Estimated by a model fitted to DFT

Crystal; Space group; System; Method; Remark; Result
zinc oxide ZnO; -; O_i-C_O; ML-HSE; shallow levels aren't counted; transition level ε(0/-) measured down from the CBM 0.24 eV
h-BN; P63/mmc; C on B's site next to Ga on B's site; ML-estimated HSE; -; binding energy (E_F at the CBM, isolated defects minus complex) 0.28 eV
2H-WS2; P63/mmc; B on W's site next to N on S's site; ML-HSE; -; binding energy (E_F at the VBM, isolated defects minus complex) 0.16 eV
Si; -; H_i-F_Si; surrogate HSE; -; binding energy ((F_Si-H_i) (q = 0) from F_Si (q = +1) + H_i (q = -1), isolated defects minus complex) 2.64 eV
aluminum nitride AlN; -; Ni_i-Ta_Al; surrogate HSE; shallow levels aren't counted; transition level ε(+/0) measured from the VBM 4.22 eV
WSe2; P63/mmc; Ti migration by the interstitial mechanism, bulk 2H, charge 0; ML-predicted HSE; -; migration barrier 1.47 eV
corundum Al2O3; -; nickel interstitial migration, q=+1; surrogate r²SCAN; -; migration barrier 2.05 eV
indium phosphide InP; -; F_i-Si_P; ML-estimated HSE; -; binding energy ((Si_P-F_i) (q = 0) from Si_P (q = -1) + F_i (q = +1), isolated defects minus complex) 0.96 eV